amorphous Si₀.₆₄B₀.₁₉P₀.₁₇O₁.₉₉ | ML-r²SCAN with HSE06's shift (remark: a learned potential made the glass; this method failed a lab check) | estimated Tauc-plot optical bandgap: 7.93 eV
In₀.₁₈₇₅Ga₀.₈₁₂₅As₀.₂₅Sb₀.₇₅/AlGaSb (Al content 87.5%) heterojunction, coherently strained to (001)-oriented GaSb | ML-HSE06+SOC (remark: this method failed a lab check) | CBM of Al₀.₈₇₅Ga₀.₁₂₅Sb relative to In₀.₁₈₇₅Ga₀.₈₁₂₅As₀.₂₅Sb₀.₇₅: 0.79 eV
Ba₂Al₂Te₅ [P1, no. 1] | ML-r2SCAN meta-GGA (remark: without LO-TO splitting) | maximum zone-center phonon frequency (no LO-TO splitting): 360 cm⁻¹
CdSSe (Se content 31.25%)/GaAsSb (Sb content 56.25%) heterojunction, coherently strained to (110)-oriented CdSe | ML-HSE06+SOC (remark: this method failed a lab check) | CBM of GaAs₀.₄₃₇₅Sb₀.₅₆₂₅ relative to CdS₀.₆₈₇₅Se₀.₃₁₂₅: 0.17 eV
Y(0001) on KBr(001) (rock salt structure) | ML-r²SCAN+rVV10 (remark: this method failed a lab check) | work of interfacial separation per unit area: 0.41 J/m2
(10-14) V₃Mo₂ surface [R-3m, no. 166] | ML-r2SCAN meta-GGA | specific surface energy: 3.09 J/m2
bcc elemental chromium, isolated Si impurity | ML-r2SCAN meta-GGA | solution energy relative to the elemental solute: -0.51 eV
monoclinic Ni₃Sn₄(001) contact to tetragonal zinc cyanamide (100) | ML-r²SCAN+rVV10 with HSE06 band edges (remark: this method failed a lab check) | Ec − EF at the interface: 2.65 eV
Ti in Ta at 750 K | ML-r2SCAN meta-GGA | ΔG_seg at grain boundaries: -0.40 eV
YCr(BO3)2 [R-3] | ML-r²SCAN+U | heat of formation: -3.01 eV/atom
(0001) GaAl₃O₆ surface [P-3m1, no. 164], from the bulk band edges | ML-r2SCAN meta-GGA | ionisation energy: 7.53 eV
amorphous In29Sc20Se51 | ML-r²SCAN+rVV10 (remark: a learned potential made the glass) | density: 5.06 g/cm^3
(010) K₂ZnGeSe₄ surface [Pca2₁, no. 29] | ML-r²SCAN+rVV10 | specific surface energy: 0.30 J/m2
C8H8Br2O [P21] | ML-r²SCAN+rVV10 | estimated VBM–CBM gap: 3.65 eV
In₂TeSe₅ [P1, no. 1] | ML-HSE06 hybrid DFT | clamped-ion dielectric permittivity ε(∞): 7.65
tetragonal hafnium dihydride (101) with an orthorhombic palladium diselenide (001) overlayer | ML-r²SCAN+rVV10 (remark: this method failed a lab check) | interface separation energy: 1.54 J/m2